V3Sb(110) on a Pt3Ge2(100) substrate by ML-r2SCAN+rVV10 -> shortest distance across the interface 2.40 Å
Ibam V6Si5(110) on Fm-3m TiC(100) by ML-r2SCAN+rVV10 -> shortest distance across the interface 1.91 Å
trigonal Pr2O3(0001) on a Ge2As2Te5(0001) substrate by ML-r2SCAN+rVV10 -> shortest distance across the interface 3.21 Å
Te4O9(0001) on a NaHoS2(0001) substrate by ML-r2SCAN+rVV10 -> shortest distance across the interface 2.44 Å
Li(110) on a NbPd3(101) substrate, coincidence cell 4 by ML-r2SCAN+rVV10 -> shortest distance across the interface 2.47 Å
B6P(01-12) on a Mo3Al2(110) (P4/mbm) substrate, coincidence cell 3 by ML-r2SCAN+rVV10 -> shortest distance across the interface 2.14 Å
KMgF3(100) on an InSe(0001) (P63/mmc) substrate by ML-r2SCAN+rVV10 -> shortest distance across the interface 3.06 Å
Al6Ge5(10-11) on a Th3Sb4(110) substrate by ML-r2SCAN+rVV10 -> shortest distance across the interface 2.61 Å
ZrC(100) on a RbF(100) substrate by ML-r2SCAN+rVV10 -> shortest distance across the interface 2.39 Å
Cmcm BaPd(010) on I4/mmm Ba3In2O6(001) by ML-r2SCAN+rVV10 -> shortest distance across the interface 2.62 Å
TiO2(110) (P42/mnm) on a Sc2O3(110) substrate by ML-r2SCAN+rVV10 -> shortest distance across the interface 1.83 Å
HfRu(111) on a Sr3SiO(100) substrate by ML-r2SCAN+rVV10 -> shortest distance across the interface 2.37 Å
Fm-3m Xe(100) on P-4m2 InGaAs2(100) [zincblende (110)] by ML-r2SCAN+rVV10 -> shortest distance across the interface 3.77 Å
SrF2(111) on a Cu(110) substrate, coincidence cell 2 by ML-r2SCAN+rVV10 -> shortest distance across the interface 2.09 Å
orthorhombic BiVO4(010) on a TaB(111) substrate by ML-r2SCAN+rVV10 -> shortest distance across the interface 1.80 Å
Li(110) on a MgAu(110) substrate by ML-r2SCAN+rVV10 -> shortest distance across the interface 2.56 Å
Cmcm BaPd(010) on Fm-3m PbSe(111) by ML-r2SCAN+rVV10 -> shortest distance across the interface 2.82 Å
Pt(111) on a PrOBr(001) substrate by ML-r2SCAN+rVV10 -> shortest distance across the interface 2.72 Å
YAlO3(100) on a TiSi2(010) (Fddd) substrate, coincidence cell 2 by ML-r2SCAN+rVV10 -> shortest distance across the interface 1.76 Å
Pnma NdScO3(100) on F-43m VFeSb(110) by ML-r2SCAN+rVV10 -> shortest distance across the interface 1.87 Å
Fm-3m ScAs(100) on R-3m Ba3Nb2O8(01-12), fit 2 by ML-r2SCAN+rVV10 -> shortest distance across the interface 2.07 Å
P63/mmc Ti2AlC(0001) on Cmce Bi2TeO6(010), fit 2 by ML-r2SCAN+rVV10 -> shortest distance across the interface 1.96 Å
ScF3(110) on a CdTe(100) substrate by ML-r2SCAN+rVV10 -> shortest distance across the interface 2.33 Å
P4/mmm CoPt(001) on R-3m B(10-11) by ML-r2SCAN+rVV10 -> shortest distance across the interface 2.02 Å
CuAlS2(110) on a Ba2SnO4(001) substrate, coincidence cell 2 by ML-r2SCAN+rVV10 -> shortest distance across the interface 1.71 Å
CdCN2(01-12) on a BaS3(001) substrate by ML-r2SCAN+rVV10 -> shortest distance across the interface 2.79 Å
Ca2Sn(001) on a SnO(001) substrate by ML-r2SCAN+rVV10 -> shortest distance across the interface 3.27 Å
TiSe2(0001) on a ThTe(110) substrate by ML-r2SCAN+rVV10 -> shortest distance across the interface 2.84 Å
Y2Ge2O7(100) on a Ta2C(0001) substrate by ML-r2SCAN+rVV10 -> shortest distance across the interface 2.00 Å
CrB(010) on a hexagonal MoS2(0001) substrate by ML-r2SCAN+rVV10 -> shortest distance across the interface 2.20 Å
NiF2(101) on a Zr3GeO8(101) substrate by ML-r2SCAN+rVV10 -> shortest distance across the interface 1.96 Å
YP(100) on a RbBr(100) substrate by ML-r2SCAN+rVV10 -> shortest distance across the interface 3.17 Å